# Values estimated by a neural network for materials that may not exist

lead(111)–yttrium orthoaluminate (100) interface; ML-r²SCAN+rVV10 (remark: this method failed a lab check); ideal work of separation (W_sep) 0.6 J m-2
ruthenium(0001)–magnesium fluoride (101) interface; ML-r²SCAN+rVV10 (remark: this method failed a lab check); ideal work of separation (W_sep) 0.7 J m-2
Zn(0001) on Al-ended Ti2AlN(0001) (211 MAX structure); ML-r²SCAN+rVV10 (remark: this method failed a lab check); ideal work of separation (W_sep) 1.7 J m-2
Ru(0001) on IrO2(100) (rutile structure); ML-r²SCAN+rVV10 (remark: this method failed a lab check); ideal work of separation (W_sep) 3.4 J m-2